ML estimates for known or invented materials:

ML-r2SCAN+rVV10 with HSE06 band edges run on cubic BaO (100) contacted by tetragonal ZrSiSe (001) (remark: this method failed a lab check) finished: Schottky barrier Φ_n = 2.56 eV
ML-r2SCAN with hybrid band edges run on amorphous Ti0.7La0.3O1.85/4H-SiC insulator-semiconductor interface (remark: a learned potential made the glass; this method failed a lab check) finished: CBO (Ti0.7La0.3O1.85 minus 4H-SiC) = -0.26 eV
ML-r2SCAN+rVV10 with HSE06 band edges run on P63mc AlN(10-10) on P21/c SrNb2O6(010) finished: E_v(AlN) - E_v(SrNb2O6) = 1.74 eV
ML-r2SCAN+D3 run on amorphous Ga8Si15Se36Te41 (remark: a learned potential made the glass) finished: formation energy per atom (ΔE_f) = -0.17 eV per atom
ML-r2SCAN with HSE06's shift run on amorphous 27.2B2O3·32.7SiO2·31.3GeO2·8.8P2O5 (remark: a learned potential made the glass; this method failed a lab check) finished: predicted Tauc band gap = 6.07 eV
an ML model of a dielectric-dependent hybrid with spin–orbit coupling run on β-Al0.25In0.5Ga1.25O3–β-Al1.25Ga0.75O3 heterointerface, coherently strained to (001)-oriented β-Ga2O3 (remark: this method failed a lab check) finished: E_v(β-Al0.25In0.5Ga1.25O3) - E_v(β-Al1.25Ga0.75O3) = 0.39 eV
ML-r2SCAN+rVV10 run on CdCo2Cu6Ge3S12 (space group Amm2, no. 38) finished: predicted bandgap energy = 0.64 eV
ML-r2SCAN+rVV10 run on Li2Nb2Ga28Te29 (space group Imm2, no. 44) finished: shear elastic modulus = 21.1 GPa
an ML model of a dielectric-dependent hybrid with spin–orbit coupling run on β-Al0.75In0.5Ga0.75O3–β-Al1.5Ga0.5O3 heterointerface, coherently strained to (−201)-oriented β-In0.25Ga1.75O3 (remark: this method failed a lab check) finished: E_c(β-Al1.5Ga0.5O3) - E_c(β-Al0.75In0.5Ga0.75O3) = 0.85 eV
ML-r²SCAN run on Ba2Pt8P (space group Amm2, no. 38), (010) surface plane finished: specific surface energy = 1.26 J m-2
ML-r2SCAN with HSE06 band edges run on AlGaN2 (0001)–V3Pt interface (remark: this method failed a lab check) finished: Schottky barrier Φ_n = 0.91 eV
ML-r²SCAN run on Al2Zr5O13 (space group P2/m, no. 10), (100) surface plane, from the bulk band edges finished: ionization potential (IP) = 7.22 eV